Formula	Symmetry	Functional	Energy of formation [eV/atom]
C4H4Br2O2	Pbca	ML-r²SCAN+rVV10	-0.31